Approximate values from a learned model for real and hypothetical materials.

Calculations on MnSn2O6 (space group Pbcn, #60) with ML-r²SCAN+U and HSE06 yield an IR intensity of the most intense mode of 1524 km/mol.

With ML-r²SCAN, we obtain for Hf3Sc8SnN8O8 (space group P2_1/m, #11) an IR intensity of the most intense mode of 6341 km/mol.

Calculations on thallium(I) orthoborate (Tl3BO3) (space group P2_1/m, #11) with ML-r²SCAN yield an IR intensity of the most intense mode of 1987 km/mol.

With ML-r²SCAN+U and PBEsol+U, we obtain for K2Mn3F8 (space group C2/m, #12) an IR intensity of the most intense mode of 565 km/mol.

With ML-r²SCAN+U and HSE06, we obtain for Ni6OF11 (space group P4/mmm, #123) an IR intensity of the most intense mode of 1294 km/mol.

With ML-r²SCAN+rVV10 and r²SCAN, we obtain for tellurium disulfide (TeS2) (space group P2_1, #4) an IR intensity of the most intense mode of 134 km/mol.

Calculations on CsBa7VIr2O14 (space group Pnma, #62) with ML-r²SCAN yield an IR intensity of the most intense mode of 2766 km/mol.

With ML-r²SCAN, we obtain for zinc chromate(VI) (ZnCrO4) (space group C2/m, #12) an IR intensity of the most intense mode of 1072 km/mol.